Ca3LaAg2 (P4/mmm) by ML-DFT-r2SCAN → elastic stiffness constant C66 17.6 GPa
As3Sc2Si2 (C2/m) by ML-DFT-r2SCAN → elastic stiffness constant C66 50.9 GPa
Mg8NiPt2 (C2/m) by ML-DFT-r2SCAN → elastic stiffness constant C66 36.4 GPa
Al4Cd2BiI2Br17 (C2) by ML-r²SCAN+rVV10 → elastic stiffness constant C66 4.6 GPa
Ge2MnO24P6Ti3 (P1) by ML-r²SCAN+U → elastic stiffness constant C66 37.2 GPa
Ca12Mg8Ga4Ge3Ru6 (Pm) by ML-DFT-r2SCAN → elastic stiffness constant C66 29.4 GPa
intermetallic Co3NiIn2 (P4/mmm) by ML-DFT-r2SCAN → elastic stiffness constant C66 90.3 GPa
La2Pt2Al (Immm) by ML-DFT-r2SCAN → elastic stiffness constant C66 36.1 GPa
intermetallic Pt2Au (I4/mmm) by ML-DFT-r2SCAN → elastic stiffness constant C66 35.3 GPa
intermetallic WRh5 (Cmmm) by ML-DFT-r2SCAN → elastic stiffness constant C66 201.9 GPa
Cd2HoNbO6 (P21/c) by ML-DFT-r2SCAN → elastic stiffness constant C66 76.3 GPa
Ba4Sr2Mn2P5 (P-42m) by ML-DFT-r2SCAN → elastic stiffness constant C66 28.2 GPa
intermetallic Ti6Be24V6Cr5 (I4/mmm) by ML-DFT-r2SCAN → elastic stiffness constant C66 132.9 GPa
Cu2O7PV (Cm) by ML-DFT-r2SCAN → elastic stiffness constant C66 26.2 GPa
TlMn2Se2 (thallium manganese selenide) (I4/mmm) by ML-DFT-r2SCAN → elastic stiffness constant C66 19.6 GPa
intermetallic CaRhZn (Pnma) by ML-DFT-r2SCAN → elastic stiffness constant C66 30.7 GPa
Mg6CaZnO8 (magnesium calcium zinc oxide) (P-1) by ML-DFT-r2SCAN → elastic stiffness constant C66 116.7 GPa
intermetallic CoAu6In (P4/mmm) by ML-DFT-r2SCAN → elastic stiffness constant C66 29.4 GPa
Ge2HfO8Sb (I-4m2) by ML-DFT-r2SCAN → elastic stiffness constant C66 32.5 GPa
Fe4MnCu3 (I4/mmm) by ML-DFT-r2SCAN → elastic stiffness constant C66 80.2 GPa
GeO7Si2Sr2 (P-421m) by ML-r²SCAN+U and HSE06 → elastic stiffness constant C66 49.3 GPa
Au2IrMo3ThTi2 (Amm2) by ML-DFT-r2SCAN → elastic stiffness constant C66 63.3 GPa
intermetallic TaRh2Pd (I4/mmm) by ML-DFT-r2SCAN → elastic stiffness constant C66 163.6 GPa
Ti3Mo2Cu (Cmmm) by ML-DFT-r2SCAN → elastic stiffness constant C66 43.6 GPa
Ag4SSe4Y4 (I-42m) by ML-r²SCAN+rVV10 → elastic stiffness constant C66 44.0 GPa
Cl2MnO6 (P212121) by ML-r²SCAN+rVV10 → elastic stiffness constant C66 16.2 GPa
intermetallic RuMn3Cr4 (Pmmm) by ML-DFT-r2SCAN → elastic stiffness constant C66 102.3 GPa
intermetallic Sr4AlSn3 (Pmm2) by ML-DFT-r2SCAN → elastic stiffness constant C66 34.9 GPa
intermetallic Rh5GaLa2 (I4/mcm) by ML-DFT-r2SCAN → elastic stiffness constant C66 42.3 GPa
Ge2MnO6Zn (C2/c) by ML-r²SCAN+U → elastic stiffness constant C66 45.1 GPa
Ba2CuIrN2 (barium copper iridium nitride) (Pmmm) by ML-DFT-r2SCAN → elastic stiffness constant C66 22.8 GPa
CaZn3O(PO4)3 (P21/m) by ML-DFT-r2SCAN → elastic stiffness constant C66 27.4 GPa